Q: What does ML-r2SCAN with hybrid band edges give for the 4H-SiC/a-BiO0.91N0.39 interface (remark: a learned potential made the glass; this method failed a lab check)?
A: The conduction band step from 4H-SiC to Bi1O0.91N0.39 is -0.91 eV.

Q: What does ML-r2SCAN with hybrid band edges give for the GaN/a-Be0.5Zr0.5O0.91N0.39 interface (remark: a learned potential made the glass; this method failed a lab check)?
A: The conduction band step from GaN to Be0.5Zr0.5O0.91N0.39 is 1.03 eV.